Q: What does ML-r²SCAN+U and PBEsol+U give for MnFe7Te4O16 in I4/mmm, #139?
A: The electronic permittivity is 5.6.

Q: What does ML-r2SCAN meta-GGA give for Zr2Pt2InAs in I-42d, #122?
A: The electronic permittivity is 17.

Task: estimate the ML-r²SCAN and r²SCAN+rVV10 result for Ba8Y3BiSb4O24 in Pm-3m, #221.
Answer: electronic permittivity 4.2

Task: estimate the ML-HSE06 hybrid DFT result for Hg2Cu2US5 in C2/m, #12.
Answer: electronic permittivity 7.7

Task: estimate the ML-HSE06 hybrid DFT result for CsY2AuO4 in P-3m1.
Answer: electronic permittivity 4.0

Q: What does ML-HSE06 hybrid DFT give for Co3Sn3W2O12 in P-43m?
A: The electronic permittivity is 5.6.

Task: estimate the ML-HSE06 hybrid DFT result for C5H14AsNO4 in P1, #1.
Answer: electronic permittivity 2.4

Q: What does ML-r2SCAN meta-GGA give for cesium iodide (CsI) in P63/mmc, #194?
A: The electronic permittivity is 2.8.

Q: What does ML-HSE06 hybrid DFT give for Ba4Sb2O in I4/mmm, #139?
A: The electronic permittivity is 7.7.

Q: What does ML-r2SCAN meta-GGA give for PbSbO2Cl in Aem2?
A: The electronic permittivity by r2SCAN is 5.2.

Q: What does ML-HSE06 hybrid DFT give for Ca4Ga6O12(SO4) in I-4, #82?
A: The electronic permittivity is 2.7.

Q: What does ML-r2SCAN meta-GGA give for B2SeF6 in C2, #5?
A: The electronic permittivity by r2SCAN is 2.5.